# Neural-network predictions

ML-r2SCAN+rVV10 with HSE06 band edges predicts that interstitial Sb (Sbᵢ) in Ba₂NiSb₂ (space group No. 72) (in the growth that favours it most) (remark: further charges may be stable) has a formation energy with Fermi level in mid gap of 1.67 eV.

ML-r2SCAN predicts that Nb₂AuC (space group No. 194) has a plasma frequency of 4.64 eV.